Estimated by a model fitted to DFT

Crystal & Space group & System & Functional & Remark & Result \\
\hline
monoclinic HfO2 & P21/c & Mn_Hf-Hf_i pair & estimated HSE06 & shallow levels aren't counted & transition level for +3/+2 relative to the VBM 1.59 eV \\
sapphire (Al2O3) & - & 1NN complex of the Be-on-Al substitution with Na on the Al sublattice & ML-estimated HSE06 & shallow levels aren't counted & position of the +2/+1 level above the VBM 0.3 eV \\
α-quartz SiO2 & - & single O interstitial in the first coordination shell of the Zn_Si substitutional defect & ML-HSE06 & shallow levels aren't counted & energy of the 0/-1 transition above the valence band top 2.07 eV \\
hafnon, HfSiO4 & - & Cl interstitial and an extra H atom between lattice sites side by side & estimated HSE06 & shallow levels aren't counted & position of the +2/+1 level above the VBM 2.92 eV \\
bixbyite Sc2O3 & - & nearest-neighbour pair of a single Ti atom replacing Sc and substitutional Zn on the Sc site & ML-HSE06 & shallow levels aren't counted & -1/-2 thermodynamic level (from VBM) 5.19 eV \\
bixbyite In2O3 & Ia-3 & interstitial O atom in the first coordination shell of C substituting for In & ML-HSE06 & shallow levels aren't counted & (+1/-1) level measured from the valence band maximum 2.05 eV \\
orthorhombic Si2N2O & - & one Mn atom in an interstitial position in the first coordination shell of Zr on the Si sublattice & surrogate HSE06 & shallow levels aren't counted & ε(0/-1) referenced to the valence band edge 5.04 eV \\
2H-AlN & - & Ca on Al's site next to Mn on Al's site & ML-predicted HSE06 & shallow levels aren't counted & position of the 0/-1 level above the VBM 1.86 eV \\
β-Ga2O3 & - & Hf at a site normally held by Ga immediately neighbouring B at a site normally held by Ga & estimated HSE06 & shallow levels aren't counted & +2/+1 charge-state transition energy above the VBM 0.28 eV \\
Si-I & - & B on Si's site next to Mg on Si's site & ML-predicted HSE06 & shallow levels aren't counted & -1/-2 thermodynamic level (from VBM) 0.89 eV \\
Hf0.5Zr0.5O2 in hafnia's polar orthorhombic form, with Hf and Zr in alternate (001) planes & - & complex of substitutional nitrogen on the oxygen sublattice and zinc in place of one hafnium atom & ML-HSE06 & shallow levels aren't counted & transition level above valence band (-1/-3) 2.55 eV \\
SiGe, ordered as zinc blende (the real alloy is random) & - & nearest-neighbour configuration of the C interstitial and a single Pd atom replacing Si & ML-predicted HSE06 & shallow levels aren't counted & location of ε(0/-1) above the valence band edge 0.54 eV \\
wurtzite GaN & - & Lu_Ga-H_i complex & surrogate HSE06 & shallow levels aren't counted & transition level above valence band (+1/-1) 2.8 eV \\
diamond & - & first-neighbour pair formed by N at an interstitial site and one As atom in place of a host C atom & ML-estimated HSE06 & shallow levels aren't counted & ε(+1/0) referenced to the valence band edge 1.79 eV \\
cubic Y2O3 & Ia-3 & F on O's site next to Ti on Y's site & ML-predicted HSE06 & shallow levels aren't counted & +1/0 thermodynamic level (from VBM) 4.61 eV \\
BN & F-43m & one Sn atom in place of a host B atom in the first coordination shell of Mo substituting for B & estimated HSE06 & shallow levels aren't counted & +2/+1 level, VBM-referenced 3.03 eV \\
hexagonal La2O3 & - & Be interstitial immediately neighbouring Si substituting for La & surrogate HSE06 & shallow levels aren't counted & (+1/-1) level measured from the valence band maximum 4.73 eV \\
4H-SiC & P63mc & interstitial F beside interstitial Cr & ML-estimated HSE06 & shallow levels aren't counted & transition level above valence band (+1/0) 1.56 eV \\
bulk 2H-MoS2 & - & extra, interstitial Li atom beside interstitial Fe & estimated HSE06 & shallow levels aren't counted & ε(+3/+2) above the valence band maximum 0.08 eV \\
monoclinic ZrO2 & - & substitutional Sr on the Zr sublattice beside Ba at a Zr site & surrogate HSE06 & shallow levels aren't counted & transition level above valence band (-2/-4) 2.21 eV \\
cubic GaAs & - & As on Ga's site next to interstitial Cr & estimated HSE06 & shallow levels aren't counted & thermodynamic +2/+1 level above the valence band 0.36 eV \\
2H-WSe2 & - & titanium at a tungsten site beside gallium substituting for tungsten & ML-HSE06 & shallow levels aren't counted & -1/-2 level, VBM-referenced 0.7 eV \\
zircon (ZrSiO4) & - & nearest-neighbor pair of Re at a Si site and B at a Si site & ML-estimated HSE06 & shallow levels aren't counted & thermodynamic +1/0 level above the valence band 3.27 eV \\